Machine-learning estimates, not calculations

## zinc-blende GaP, indium-vacancy pair (In_Ga–V_P)
ML-predicted hybrid DFT (HSE06) results
binding energy (positive if they attract) (In_Ga(0) + v_P(+1) → In_Ga–v_P(+1)): 0.67 eV

## zinc-blende SZn, interstitial tantalum (Ta_i) diffusion, charge state +1
ML-estimated DFT (r2SCAN) results
migration barrier: 1.2 eV

## hafnon (HfO4Si), antimony-chlorine pair (Sb_Hf–Cl_i)
estimated hybrid DFT (HSE06) results
remark: shallow levels aren't counted
transition level above valence band (0/-2): 4.55 eV

## zircon (O4SiZr), calcium-magnesium pair (Ca_Zr–Mg_Zr)
ML-hybrid DFT (HSE06) results
binding energy (positive if they attract) (Ca_Zr(0) + Mg_Zr(+1) → Ca_Zr–Mg_Zr(+1)): 0.85 eV

## SiC in P63mc, In migration by the vacancy mechanism, 4H, on C's site, paired with a vacancy of C, charge +1
ML-predicted DFT (r2SCAN) results
migration barrier: 6.54 eV

## zinc-blende aluminum arsenide, defect pair of a Br dopant on an As site and a Mg dopant on an Al site
ML-hybrid DFT (HSE06) results
remark: shallow levels aren't counted
transition level above valence band (+1/0): 1.78 eV

## zinc-blende InP, interstitial carbon (C_i) diffusion, charge state -2
ML-DFT (r2SCAN) results
migration barrier: 1.28 eV

## zinc-blende TeZn, interstitial zirconium (Zr_i) diffusion, charge state +2
surrogate hybrid DFT (HSE06) results
migration barrier: 1.32 eV

## hexagonal GaN, beryllium-fluorine pair (Be_i–F_i)
ML-estimated hybrid DFT (HSE06) results
binding energy (positive if they attract) (Be_i(+2) + F_i(-1) → Be_i–F_i(+1)): 1.62 eV

## m-HfO2, lithium-copper pair (Li_Hf–Cu_i)
ML-estimated hybrid DFT (HSE06) results
binding energy (positive if they attract) (between neutral defects): 7.24 eV

## monoclinic O2Zr, arsenic-silicon pair (As_O–Si_Zr)
ML-estimated hybrid DFT (HSE06) results
binding energy (positive if they attract) (As_O(-1) + Si_Zr(0) → As_O–Si_Zr(-1)): 1.57 eV

## corundum (Al2O3), hafnium-chromium pair (Hf_Al–Cr_i)
ML-hybrid DFT (HSE06) results
remark: shallow levels aren't counted
transition level above valence band (-1/-2): 7.83 eV

## bixbyite In2O3, aluminum-cadmium pair (Al_In–Cd_In)
ML-predicted hybrid DFT (HSE06) results
remark: shallow levels aren't counted
transition level above valence band (+1/0): 0.51 eV

## α-quartz O2Si, fluorine-rhenium pair (F_O–Re_Si)
ML-estimated hybrid DFT (HSE06) results
binding energy (positive if they attract) (F_O(0) + Re_Si(0) → F_O–Re_Si(0)): 2.33 eV

## cubic O3Y2, lithium-oxygen pair (Li_Y–O_i)
ML-hybrid DFT (HSE06) results
binding energy (positive if they attract) (between neutral defects): 1.66 eV

## argutite (GeO2), iron-silicon pair (Fe_Ge–Si_Ge)
ML-estimated hybrid DFT (HSE06) results
binding energy (positive if they attract) (between neutral defects): 0.17 eV

## beta-N4Si3, vacancy-vacancy pair (V_N–V_N)
surrogate hybrid DFT (HSE06) results
remark: shallow levels aren't counted
transition level above valence band (-2/-3): 5.35 eV

## β-Ga2O3 in C2/m, no. 12, silicon-titanium pair (Si_O–Ti_Ga)
surrogate hybrid DFT (HSE06) results
binding energy (positive if they attract) (Si_O(0) + Ti_Ga(+1) → Si_O–Ti_Ga(+1)): 0.17 eV

## diamond cubic Si, platinum-copper pair (Pt_Si–Cu_i)
estimated hybrid DFT (HSE06) results
binding energy (positive if they attract) (Fermi level at the valence band's top): 0.05 eV

## cassiterite (O2Sn), hafnium-hydrogen pair (Hf_Sn–H_i)
surrogate hybrid DFT (HSE06) results
binding energy (positive if they attract) (Hf_Sn(0) + H_i(+1) → Hf_Sn–H_i(+1)): 0.15 eV

## N2OSi2 in Cmc2_1, no. 36, iodine-titanium pair (I_N–Ti_Si)
ML-hybrid DFT (HSE06) results
remark: shallow levels aren't counted
transition level above valence band (+2/+1): 2.7 eV

## wurtzite OZn in P6_3mc, no. 186, silver-copper pair (Ag_Zn–Cu_i)
ML-estimated hybrid DFT (HSE06) results
binding energy (positive if they attract) (between neutral defects): 2.36 eV

## diamond (C), gallium-phosphorus pair (Ga_C–P_C)
estimated hybrid DFT (HSE06) results
binding energy (positive if they attract) (Ga_C(0) + P_C(+1) → Ga_C–P_C(+1)): -0.65 eV

## zinc-blende SeZn, interstitial palladium (Pd_i) diffusion, charge state +2
ML-DFT (r2SCAN) results
migration barrier: 0.58 eV